Machine-learning estimates, not calculations

Calculations on a TaSe3(001)/ScPt3(110) junction with surrogate r2SCAN+rVV10 yield a work of separation of 2.12 J m⁻².

Calculations on a bcc W(100)/Au(110) junction with surrogate r2SCAN+rVV10 yield a work of separation of 3.89 J m⁻².

Calculations on an Y2C(0001)/GeSb2Te4(0001) junction with surrogate r2SCAN+rVV10 (remark: this method failed a lab check: work of separation) yield a work of separation of 1.97 J m⁻².

Calculations on a PtSb(10-10)/ZrRh3(100) junction with surrogate r2SCAN+rVV10 yield a work of separation of 2.8 J m⁻².

With surrogate r2SCAN+rVV10, we obtain for a bcc W(111)/RbLaS2(0001) junction (remark: this method failed a lab check: work of separation) a work of separation of 0.31 J m⁻².

With surrogate r2SCAN+rVV10, we obtain for a Th2N2Te(103)/CsCl(110) junction a work of separation of 0.38 J m⁻².

With surrogate r2SCAN+rVV10, we obtain for a Nb(110) coating on HfSi(111) (remark: this method has passed no lab check, and failed one on pairs that react) a work of separation of 3.65 J m⁻².

Calculations on P63/mmc CrSb(10-10) on F-43m GaN(111)B with surrogate r2SCAN+rVV10 (remark: this method failed a lab check: work of separation) yield a work of separation of 1.89 J m⁻².

Calculations on a VNi3(001)/monoclinic HfZrO4(001) [ferroelectric hafnia (100)] junction with surrogate r2SCAN+rVV10 (remark: this method failed a lab check: work of separation) yield a work of separation of 3.07 J m⁻².

With surrogate r2SCAN+rVV10, we obtain for a VNi3(112)/Mg2Sn(111) junction (remark: this method failed a lab check: work of separation) a work of separation of 2.11 J m⁻².

With surrogate r2SCAN+rVV10, we obtain for Fdd2 Ba3P4(010) on R-3m TlErS2(0001) a work of separation of 0.45 J m⁻².

Calculations on a Bi4Se3(0001)/Nb2AlC(0001) junction with surrogate r2SCAN+rVV10 yield a work of separation of 2.96 J m⁻².

With surrogate r2SCAN+rVV10, we obtain for an AlInN2(100) [wurtzite (11-20)]/K2Te(110) junction a work of separation of 0.63 J m⁻².

Calculations on a SrNbO3(101)/Ta4AlC3(0001) junction with surrogate r2SCAN+rVV10 yield a work of separation of 2.7 J m⁻².

With surrogate r2SCAN+rVV10, we obtain for a Ru2Si(100)/Ba2ZnBi2(110) junction (remark: this method failed a lab check: work of separation) a work of separation of 1.77 J m⁻².

With surrogate r2SCAN+rVV10, we obtain for a Cr(110)/ZrTe(11-20) junction a work of separation of 2.31 J m⁻².

With surrogate r2SCAN+rVV10, we obtain for a TiGe2(111)/MgCu2(100) junction a work of separation of 2.44 J m⁻².

Calculations on a MoSe2(0001)/hexagonal ZnS(10-10) junction with surrogate r2SCAN+rVV10 yield a work of separation of 0.25 J m⁻².

Calculations on a BaPd(010)/cubic PbTiO3(100) junction with surrogate r2SCAN+rVV10 (remark: this method failed a lab check: work of separation) yield a work of separation of 1.14 J m⁻².

With surrogate r2SCAN+rVV10, we obtain for a Ru5Si3(010)/HfIr3(100) junction a work of separation of 5.02 J m⁻².

With surrogate r2SCAN+rVV10, we obtain for a hexagonal NbN(10-10)/tetragonal HfO2(100) junction (remark: this method failed a lab check: work of separation) a work of separation of 1.36 J m⁻².

Calculations on an YMg(100)/Pt(100) junction with surrogate r2SCAN+rVV10 yield a work of separation of 4.95 J m⁻².

With surrogate r2SCAN+rVV10, we obtain for a Hf2Si(211)/BaS3(100) junction (remark: this method failed a lab check: work of separation) a work of separation of 2.83 J m⁻².

With surrogate r2SCAN+rVV10, we obtain for a Mo(110)/Zr2N2S(0001) junction (remark: this method failed a lab check: work of separation) a work of separation of 3.12 J m⁻².